amorphous Si–Al–B–O–N (19.4 at.% Si, 15.5 at.% Al, 3.9 at.% B, 47.7 at.% O and 13.5 at.% N) | ML-r²SCAN (remark: a learned potential made the glass) | static relative permittivity ε_r 6.34
amorphous Si39Ni37Al24 oxynitride with 45% N | ML-r²SCAN (remark: a learned potential made the glass) | static relative permittivity ε_r 9.5
amorphous Zn21Ge10.9In10.1O58 | ML-r²SCAN (remark: a learned potential made the glass) | static relative permittivity ε_r 12.5
amorphous SiBN:H (61 at.% Si, 10 at.% B, 11 at.% N and 18 at.% H, 2.071 g/cc) | ML-r²SCAN (remark: a learned potential made the glass) | static relative permittivity ε_r 13.3
amorphous B55Si36Zn9 oxide | ML-r²SCAN (remark: a learned potential made the glass) | static relative permittivity ε_r 4.10
amorphous Si20.7K11.8B8.1O59.4 | ML-r²SCAN (remark: a learned potential made the glass) | static relative permittivity ε_r 5.30
amorphous Si69Al31 oxynitride with 35% N | ML-r²SCAN (remark: a learned potential made the glass) | static relative permittivity ε_r 6.76
amorphous Zr41Co40Ge11Al8 oxide | ML-r²SCAN (remark: a learned potential made the glass) | static relative permittivity ε_r 16.7